Surrogate-model predictions

Task: estimate the ML-predicted r2SCAN+rVV10 result for AlInN2 (010) [wurtzite (10-10)] on an yttrium scandate (110) substrate.
Answer: ideal work of separation 1.67 J/m2